ML-r²SCAN+rVV10 with HSE06 band edges predicts that the TiC(100)–GeSe monolayer interface (remark: this method failed a lab check) has an electron Schottky barrier of 1.25 eV.
ML-r²SCAN+rVV10 with HSE06 band edges predicts that the RhTe2–WSe2 monolayer interface (remark: this method failed a lab check) has an electron Schottky barrier of 1.26 eV.
ML-r²SCAN+rVV10 with HSE06 band edges gives the CuZn(110)–SnSe2 monolayer interface (remark: this method failed a lab check) an electron Schottky barrier of 0.28 eV.
ML-r²SCAN+rVV10 with HSE06 band edges gives the Pb(110)–Sb2Te3 monolayer interface (remark: this method failed a lab check) an electron Schottky barrier of -0.25 eV.
ML-r²SCAN+rVV10 with HSE06 band edges predicts that monolayer MoTe2 on Fe(100) (remark: this method failed a lab check) has an electron Schottky barrier of 0.48 eV.
ML-r²SCAN+rVV10 with HSE06 band edges gives the In(001)–Bi2Te3 monolayer interface (remark: this method failed a lab check) an electron Schottky barrier of -0.75 eV.
ML-r²SCAN+rVV10 with HSE06 band edges predicts that monolayer phosphorene on Al(100) (remark: this method failed a lab check) has an electron Schottky barrier of 0.45 eV.
ML-r²SCAN+rVV10 with HSE06 band edges predicts that the TiSe2–WSi2N4 monolayer interface (remark: this method failed a lab check) has an electron Schottky barrier of 2.32 eV.